Estimated by a model fitted to DFT

At the estimated HSE06 hybrid DFT level, a pair made of a barium dopant on a zirconium site and a titanium dopant on a zirconium site (Ba_Zr–Ti_Zr) in monoclinic zirconia [P21/c, no. 14] shows a pair binding energy for neutral pair from neutral constituents (positive = bound) of 1.01 eV.

At the ML-HSE06 hybrid DFT level, a pair made of a phosphorus dopant on an yttrium site and a tin dopant on an yttrium site (P_Y–Sn_Y) in cubic yttrium oxide shows a pair binding energy for (P_Y–Sn_Y)′′′ from P_Y′′ + Sn_Y′ (positive = bound) of 0.67 eV.

At the ML-predicted HSE06 hybrid DFT level, a pair made of a vanadium dopant on a silicon site and copper in an interstitial position in 4H-silicon carbide [P63mc, no. 186] shows a pair binding energy for (vanadium_Si–Cu_i)× from vanadium_Si′ + Cu_i• (positive = bound) of 1.29 eV.

According to ML-estimated HSE06 hybrid DFT, a pair made of a beryllium dopant on a hafnium site and sodium in an interstitial position (Be_Hf–Na_i) in ordered Hf0.5Zr0.5O2 [Pc, no. 7] (an ordered alloy) has a pair binding energy for neutral pair from neutral constituents (positive = bound) of 5.41 eV.